Machine-learning estimates for possibly hypothetical materials (not first-principles results).

1. monoclinic AuIrS2 (space group C2/c, No. 15), for T = 300 K: ML-DFT (r2SCAN) k_L (no isotope scattering) 19.8 W m⁻¹ K⁻¹
2. non-crystalline Si<sub>0.58</sub>B<sub>0.26</sub>Zr<sub>0.09</sub>Al<sub>0.07</sub>O<sub>1.84</sub>: ML-DFT (r2SCAN) (remark: a learned potential made the glass) static relative permittivity ε_r 4.59
3. ScGe on O-terminated diamond(001): ML-r2SCAN with HSE06 band edges (remark: this method failed a lab check) n-type SBH 3.42 eV
4. β-AlIn0.25Ga0.75O3/β-Al1.25In0.5Ga0.25O3 on β-Sc2O3(001): an ML model of a dielectric-dependent hybrid+SOC (remark: this method failed a lab check) conduction-band edge of β-Al1.25In0.5Ga0.25O3 above that of β-AlIn0.25Ga0.75O3 -0.10 eV
5. orthorhombic Ni2Si(100)/tetragonal Ba2ZnN2(001) interface: ML-r2SCAN+rVV10 (remark: this method failed a lab check) interfacial work of separation 2.01 J/m2
6. orthorhombic MgNi2O3 (space group Immm, No. 71): ML-r2SCAN+U electron effective mass m* 2.35 m_e
7. rhombohedral Cu3S3TaTe (space group R3m, No. 160), nickel-on-copper substitution (Ni_Cu): an ML model of the study of a defect (r2SCAN, against HSE06's band edges) (remark: further charges may be stable) E_form (mid-gap Fermi level, growth conditions favoring the defect) 0.60 eV
8. RbNdS2 (space group P63/mmc): ML-r2SCAN and r2SCAN+rVV10 static dielectric constant ε_0 11.4